Output of a DFT surrogate for possibly hypothetical materials (not first-principles results)

- intermetallic Sc3Mn7Ga6Ni2 in I4/mmm: ML-r2SCAN meta-GGA ratio of bulk to shear moduli (K/G) 1.55
- MgTeAu2Se3O16 in Cmc21: ML-r2SCAN meta-GGA αe 36.2 Å³ per formula unit